A fitted model's guesses for real and hypothetical materials (not first-principles results)

[ML-r2SCAN+rVV10] PdBi2/single-layer germanium selenide junction: rigid work of separation = 0.45 J m⁻²
[ML-r2SCAN+rVV10] hafnium ditelluride/single-layer MoSi2N4 junction: rigid work of separation = 0.27 J m⁻²
[ML-r2SCAN+rVV10] monolayer MoS2 on TiC(100): rigid work of separation = 0.47 J m⁻²
[ML-r2SCAN+rVV10] monolayer WSe2 on RuO2(110): rigid work of separation = 0.42 J m⁻²
[ML-r2SCAN+rVV10] lead(100)/single-layer tin disulfide junction: rigid work of separation = 0.46 J m⁻²
[ML-r2SCAN+rVV10] nickel monoaluminide (110)/single-layer bismuth oxychloride junction: rigid work of separation = 0.25 J m⁻²
[ML-r2SCAN+rVV10] monolayer TiS3 on Ru(0001): rigid work of separation = 3.02 J m⁻²
[ML-r2SCAN+rVV10] monolayer WS2 on TaC(100): rigid work of separation = 0.65 J m⁻²
[ML-r2SCAN+rVV10] bismuth(0001)/single-layer tin disulfide junction: rigid work of separation = 0.32 J m⁻²
[ML-r2SCAN+rVV10] platinum(110)/single-layer tin selenide junction: rigid work of separation = 3.30 J m⁻²
[ML-r2SCAN+rVV10] PtTe/single-layer zirconium trisulfide junction: rigid work of separation = 0.30 J m⁻²
[ML-r2SCAN+rVV10] monolayer MoTe2 on VN(100): rigid work of separation = 0.61 J m⁻²
[ML-r2SCAN+rVV10] osmium(0001)/single-layer zirconium diselenide junction: rigid work of separation = 1.47 J m⁻²
[ML-r2SCAN+rVV10] bismuth(0001)/single-layer platinum disulfide junction: rigid work of separation = 0.33 J m⁻²
[ML-r2SCAN+rVV10] PdBi2/single-layer zirconium trisulfide junction: rigid work of separation = 0.36 J m⁻²
[ML-r2SCAN+rVV10] HfSiS/single-layer WSi2N4 junction: rigid work of separation = 0.32 J m⁻²
[ML-r2SCAN+rVV10] nickel disilicide (111)/single-layer bismuth oxychloride junction: rigid work of separation = 0.25 J m⁻²
[ML-r2SCAN+rVV10] monolayer BiOCl on Sn(100): rigid work of separation = 0.27 J m⁻²
[ML-r2SCAN+rVV10] iridium oxide (110)/single-layer platinum ditelluride junction: rigid work of separation = 1.19 J m⁻²
[ML-r2SCAN+rVV10] rhodium ditelluride/single-layer palladium disulfide junction: rigid work of separation = 0.32 J m⁻²
[ML-r2SCAN+rVV10] platinum(110)/single-layer molybdenum disulfide junction: rigid work of separation = 1.75 J m⁻²
[ML-r2SCAN+rVV10] monolayer GaS on Ru(10-11): rigid work of separation = 1.32 J m⁻²
[ML-r2SCAN+rVV10] aluminum(100)/single-layer tin selenide junction: rigid work of separation = 0.59 J m⁻²
[ML-r2SCAN+rVV10] AuIn2(111)/single-layer molybdenum diselenide junction: rigid work of separation = 0.44 J m⁻²